Compound & Symmetry & Method & Remark & Result \\
\hline
NaCrSb$_2$Se$_6$ & C2 & ML-HSE06 & - & predicted energy gap 1.2 eV \\
Ti2FeAl & P4/mmm & ML-r²SCAN & - & bare plasma frequency ω$_{pl}$ 3.3 eV \\
Y$_3$Si$_5$/AlGaN$_2$ (000$\bar{1}$) interface & - & ML-r²SCAN with HSE06 band edges & this method failed a lab check & barrier height Φ$_{Bn}$ 1.2 eV \\
TaS$_2$ contact to 1L-MoS$_2$ & - & ML-r²SCAN+rVV10 with HSE06 band edges & this method failed a lab check & barrier height Φ$_{Bn}$ 1.7 eV \\
BaCoFeF7 & Cc & ML-r²SCAN+U and HSE06 & - & ion-clamped dielectric constant 2.4 \\
Ge$_7$Si$_{60}$Te$_{33}$ glass & - & ML-r²SCAN & a learned potential made the glass & DC dielectric constant 14 \\
monolayer SnO on TaS2 & - & ML-r²SCAN+rVV10 with HSE06 band edges & this method failed a lab check & barrier height Φ$_{Bn}$ 3.3 eV \\
Na2TiO3 & C2/c & ML-r²SCAN & - & CBM effective mass 4 m₀ \\